Rough figures, taken from calculations and perturbed at random.

Modelling a Σ3(112) grain boundary in Mo with S for its roomy atom with approximate r²SCAN (Ansatz, on a learned potential's structure, mesh ang: 32), one finds that the segregation energy per defect is about -1.09 eV.
For the binding energy (positive if they attract) (between neutral defects) for the W_Hf-v_Hf associate in monoclinic hafnium(IV) oxide (P21/c) (remark: the host may rearrange around W_Hf–v_Hf(0); W_Hf–v_Hf can rearrange into a lower defect; the host may rearrange around v_Hf(0)), the approximate HSE06 hybrid DFT value is 3.64 eV.
Approximate r²SCAN with HSE06 band edges puts the electron barrier for Sc5Si3 on AlN(000-1) (remark: this method failed its lab check) at 2.61 eV.
The value we adopt for the approximate HSE06 hybrid DFT metastable transition level below conduction band (0/-1) of the Zr_Si-H_i associate in alpha-quartz silicon(IV) oxide is 3.38 eV.
Entry for Pd migration by the vacancy mechanism in Ni (Fm-3m, fcc, on Ni's site, paired with a vacancy of Ni): approximate r2SCAN meta-GGA activation energy of diffusion = about 2.81 eV.
